Estimates, from a fitted model

Columns: ML-estimated shear modulus [GPa]; ML-estimated Young's modulus [gigapascals]; ML-estimated Debye temperature [K]
Zn₆W is 55 144 305
TiAlNi is 70 187 460
Si0.6Pt3.4 is 65 181 230
Gd₂Si₂SnO₈ is 50.0 128 406
Be₂Ge (Fm-3m, No. 225) is 95 207 702
Na2Zn2S3O9 is 19.0 48.0 345
ZnH₄WO₆ is 19.7 52 313
EuOs2Ge2 (I4/mmm) is 61 152 243
TiGa is 77 192 452
AgSb is 15.3 43.5 164
Na₀.₉₂Ba₀.₀₈ is 2.67 6.2 149
CeY₂ (P6₃/mmc, No. 194) is 17.3 43.9 178
Ba₂FeCuPb₂O₆ is 34.8 89 262
H₀.₃F₀.₇ is 4.15 10.6 201
SrSiN₃ is 49.5 126 474
Cr2C is 136 334 662
As₂Ca₂O₇ is 44.1 116 461
GdCu₄Pd is 44.6 120 284
MnSiO4 is 65 158 603
CrC₂ (P6₄22, No. 181) is 125 305 778
Er₂Si is 46.6 115 279
MoC is 238 546 756
LiLaSe2 is 24.2 60 242
Bi₂CS is 16.7 42.1 152